Machine-learning estimates, not calculations

crystal  symmetry  case  theory  remark  result
hexagonal lanthanum sesquioxide  P-3m1  beryllium-nickel pair (Be<sub>i</sub>–Ni<sub>i</sub>)  estimated HSE06 hybrid DFT  -  pairing energy (isolated defects minus complex) for (Be<sub>i</sub>–Ni<sub>i</sub>)<sup>×</sup> formed from Be<sub>i</sub><sup>×</sup> + Ni<sub>i</sub><sup>×</sup> 0.34 eV
fluorite-type calcium difluoride  Fm-3m  S<sub>i</sub> migration, doubly negative  surrogate r2SCAN meta-GGA  -  migration barrier 1.02 eV
zinc-blende GaAs  F-43m  Nb on Ga's site next to interstitial Cl  estimated HSE06 hybrid DFT  -  pairing energy (isolated defects minus complex) for (Nb<sub>Ga</sub>–Cl<sub>i</sub>)<sup>×</sup> formed from Nb<sub>Ga</sub><sup>•</sup> + Cl<sub>i</sub>′ 0.89 eV
ordered Hf<sub>0.5</sub>Zr<sub>0.5</sub>O<sub>2</sub>  Pc  gallium-lithium pair (Ga<sub>O</sub>–Li<sub>i</sub>), ordered alloy phase  ML-HSE06 hybrid DFT  -  pairing energy (isolated defects minus complex) for Fermi level at the conduction band minimum 0.48 eV
alpha-tin(II) oxide  P4/nmm  lithium-sulfur pair (Li<sub>Sn</sub>–S<sub>O</sub>)  surrogate HSE06 hybrid DFT  shallow levels aren't counted  acceptor ionization energy (0/-1) 0.34 eV
4H-carborundum  P6<sub>3</sub>mc  V<sub>Si</sub>-mediated N<sub>Si</sub> diffusion, doubly positive  estimated r2SCAN meta-GGA  -  migration barrier 6.65 eV
2H-tungsten(IV) selenide  -  calcium-nitrogen pair (Ca<sub>W</sub>–N<sub>Se</sub>)  ML-estimated HSE06 hybrid DFT  -  pairing energy (isolated defects minus complex) for (Ca<sub>W</sub>–N<sub>Se</sub>)′′ formed from Ca<sub>W</sub>′ + N<sub>Se</sub>′ 0.35 eV
zirconium(IV) silicate  I4<sub>1</sub>/amd  gallium-niobium pair (Ga<sub>Si</sub>–Nb<sub>Si</sub>)  estimated HSE06 hybrid DFT  -  pairing energy (isolated defects minus complex) for (Ga<sub>Si</sub>–Nb<sub>Si</sub>)′′ formed from Ga<sub>Si</sub>′ + Nb<sub>Si</sub>′ -0.17 eV
alpha-quartz silicon(IV) oxide  -  carbon-tellurium pair (C<sub>Si</sub>–Te<sub>O</sub>)  ML-estimated HSE06 hybrid DFT  -  pairing energy (isolated defects minus complex) for (C<sub>Si</sub>–Te<sub>O</sub>)<sup>×</sup> formed from C<sub>Si</sub><sup>×</sup> + Te<sub>O</sub><sup>×</sup> 1.73 eV
h-boron nitride  P6<sub>3</sub>/mmc  scandium-selenium pair (Sc<sub>B</sub>–Se<sub>N</sub>)  ML-HSE06 hybrid DFT  shallow levels aren't counted  charge-state transition level (+1/0) referenced to the VBM 3.59 eV
α-aluminum(III) oxide  -  germanium-lithium pair (Ge<sub>Al</sub>–Li<sub>Al</sub>)  ML-HSE06 hybrid DFT  -  pairing energy (isolated defects minus complex) for (Ge<sub>Al</sub>–Li<sub>Al</sub>)<sup>••</sup> formed from Ge<sub>Al</sub><sup>•</sup> + Li<sub>Al</sub><sup>•</sup> 0.03 eV
monoclinic zirconium(IV) oxide  P2<sub>1</sub>/c  V<sub>Zr</sub>-mediated C<sub>Zr</sub> diffusion, net charge -4  ML-r2SCAN meta-GGA  -  migration barrier 3.43 eV
zinc-blende gallium monophosphide  -  nitrogen-sodium pair (N<sub>P</sub>–Na<sub>Ga</sub>)  surrogate HSE06 hybrid DFT  shallow levels aren't counted  charge-state transition level (-1/-2) referenced to the VBM 0.59 eV
wurtzite aluminium nitride  P6<sub>3</sub>mc  Ti<sub>i</sub> migration, net charge 0  surrogate HSE06 hybrid DFT  -  migration barrier 2.08 eV
beta-Ga2O3  C2/m  Fe on Ga's site next to Si on Ga's site  surrogate HSE06 hybrid DFT  -  pairing energy (isolated defects minus complex) for (Fe<sub>Ga</sub>–Si<sub>Ga</sub>)<sup>×</sup> formed from Fe<sub>Ga</sub>′ + Si<sub>Ga</sub><sup>•</sup> 0.47 eV
zinc-blende indium monophosphide  F-43m  V<sub>P</sub>-mediated Cl<sub>P</sub> diffusion, triply positive  surrogate HSE06 hybrid DFT  -  migration barrier 2.24 eV